glassy Ti0.51Al0.49O0.896N0.573 by ML-r²SCAN+rVV10 (remark: a learned potential made the glass) → density 3.69 g/cm³
amorphous Si35B31Zr23P11 oxide by ML-r²SCAN+rVV10 (remark: a learned potential made the glass) → density 2.85 g/cm³